ML-r2SCAN with HSE06 band edges predicts that a ZrNi contact on 4H-SiC(000-1) (remark: this method failed a lab check) has an electron barrier of 1.7 eV.

ML-r2SCAN with HSE06 band edges predicts that a HfSi$_2$ contact on diamond(111) (remark: this method failed a lab check) has an electron barrier of 4.0 eV.

ML-r2SCAN with HSE06 band edges gives Pt3Ga on ZnS(001) (remark: this method failed a lab check) an electron barrier of 1.6 eV.

ML-r2SCAN with HSE06 band edges predicts that a ScGe contact on Cd$_2$SeTe(001) (remark: this method failed a lab check) has an electron barrier of -0.2 eV.

ML-r2SCAN with HSE06 band edges gives a Ca$_5$Sb$_3$ contact on 3C-SiC(110) (remark: this method failed a lab check) an electron barrier of 0.6 eV.

ML-r2SCAN with HSE06 band edges predicts that a ScNi$_5$ contact on SiGe(110) (remark: this method failed a lab check) has an electron barrier of 0.6 eV.

ML-r2SCAN with HSE06 band edges predicts that a Nb$_3$Te contact on GaN(10-10) (remark: this method failed a lab check) has an electron barrier of 0.8 eV.

ML-r2SCAN with HSE06 band edges predicts that a VIr contact on Ge(110) (remark: this method failed a lab check) has an electron barrier of 0.6 eV.

ML-r2SCAN with HSE06 band edges gives an YPd$_3$ contact on 4H-SiC(000-1) (remark: this method failed a lab check) an electron barrier of 1.5 eV.

ML-r2SCAN with HSE06 band edges predicts that YSn3 on 4H-SiC(000-1) (remark: this method failed a lab check) has an electron barrier of 2.3 eV.

ML-r2SCAN with HSE06 band edges predicts that NbNi3 on GaN(000-1) (remark: this method failed a lab check) has an electron barrier of 1.0 eV.

ML-r2SCAN with HSE06 band edges predicts that a ZrNi$_3$ contact on ZnO(10-10) (remark: this method failed a lab check) has an electron barrier of -0.2 eV.

ML-r2SCAN with HSE06 band edges gives VSi2 on c-BN(110) (remark: this method failed a lab check) an electron barrier of 3.0 eV.

ML-r2SCAN with HSE06 band edges gives an Y$_3$Au$_2$ contact on Si(111), with segregated Sb (remark: this method failed a lab check) an electron barrier of 0.3 eV.

ML-r2SCAN with HSE06 band edges predicts that Nb5Si3 on 4H-SiC(000-1) (remark: this method failed a lab check) has an electron barrier of 1.5 eV.

ML-r2SCAN with HSE06 band edges gives a MgIr$_2$ contact on InAs(110) (remark: this method failed a lab check) an electron barrier of -0.5 eV.

ML-r2SCAN with HSE06 band edges predicts that a WB contact on 4H-SiC(000-1) (remark: this method failed a lab check) has an electron barrier of 1.2 eV.

ML-r2SCAN with HSE06 band edges gives FeB4 on c-BN(001) (remark: this method failed a lab check) an electron barrier of 2.9 eV.

ML-r2SCAN with HSE06 band edges gives a HfRh$_3$ contact on BP(001) (remark: this method failed a lab check) an electron barrier of 1.3 eV.

ML-r2SCAN with HSE06 band edges predicts that Ni2Si on GaN(10-10) (remark: this method failed a lab check) has an electron barrier of 0.9 eV.

ML-r2SCAN with HSE06 band edges gives a V$_3$Pd contact on AlP(001) (remark: this method failed a lab check) an electron barrier of 0.7 eV.

ML-r2SCAN with HSE06 band edges predicts that a HfW$_2$ contact on InAlAs$_2$(110) (remark: this method failed a lab check) has an electron barrier of 0.4 eV.

ML-r2SCAN with HSE06 band edges gives a ScIr$_2$ contact on c-BN(110) (remark: this method failed a lab check) an electron barrier of 2.8 eV.

ML-r2SCAN with HSE06 band edges predicts that a VPt$_3$ contact on InP(001) (remark: this method failed a lab check) has an electron barrier of 0.4 eV.

ML-r2SCAN with HSE06 band edges predicts that an OsO$_2$ contact on AlN(0001) (remark: this method failed a lab check) has an electron barrier of 3.8 eV.

ML-r2SCAN with HSE06 band edges gives a Sc$_3$RuC$_4$ contact on AlAs(001) (remark: this method failed a lab check) an electron barrier of 0.5 eV.

ML-r2SCAN with HSE06 band edges gives a Sr contact on O-terminated diamond(001) (remark: this method failed a lab check) an electron barrier of 4.1 eV.

ML-r2SCAN with HSE06 band edges predicts that a Ca$_5$Ag$_3$ contact on H-terminated diamond(111) (remark: this method failed a lab check) has an electron barrier of 3.6 eV.

ML-r2SCAN with HSE06 band edges gives a Zr$_2$Cu contact on F-terminated diamond(111) (remark: this method failed a lab check) an electron barrier of 0.6 eV.

ML-r2SCAN with HSE06 band edges gives a LaS contact on Ge(001) (remark: this method failed a lab check) an electron barrier of 0.6 eV.

ML-r2SCAN with HSE06 band edges gives a Cu$_2$Sb contact on diamond(111) (remark: this method failed a lab check) an electron barrier of 4.2 eV.

ML-r2SCAN with HSE06 band edges predicts that a ReB$_2$ contact on AlN(10-10) (remark: this method failed a lab check) has an electron barrier of 2.4 eV.